Rough figures, taken from calculations and perturbed at random.

Approximate HSE06 puts the trap level E_t − E_v (2+/+) for the Sb-Sb pair (Sb_Si–Sb_Si) in elemental silicon at 0.86 eV.
Turning to the vacancy-vacancy pair (V_O–V_O) in bromellite (beryllium monoxide) (remark: v_O–v_O(+4) may not be converged), the approximate HSE06 trap level E_t − E_v (4+/2+) amounts to 2.67 eV.
The approximate PBE0 value of the trap level E_t − E_v (5+/3+) for the S-Y pair (S_O–Y_Hf) in monoclinic hafnium(IV) oxide (P2₁/c, no. 14) (remark: the host may rearrange around S_O–Y_Hf(+5); S_O–Y_Hf(+5) may not be converged; a level of S_O–Y_Hf may be missing) is 2.08 eV.
If approximate HSE06 is used for N on O's site next to Sr on Hf's site in monoclinic HfO2 (P21/c), the resulting trap level E_t − E_v (-/3-) is 2.07 eV.
